ML estimates for real and hypothetical materials (not first-principles results).

| formula | symmetry | functional | result |
|---|---|---|---|
| triclinic Al2 F4 H2 Mn1 Na2 Ni1 O10 P2 | P1̄ | ML-r2SCAN+U | energy separation to the next valence band of the same spin 0.05 eV |
| orthorhombic In-Nb-Ga compound In₁₄NbGa | Cmmm | ML-r2SCAN | interband ε_2 averaged over 800–2500 nm 85 |
| Sr6Sb3P | P21/c | ML-r2SCAN+rVV10 | elastic modulus c13 21 GPa |
| orthorhombic Ba-Y-Pt compound BaY₂Pt | Cmcm | ML-r2SCAN | reflectance at 650 nm 54 % |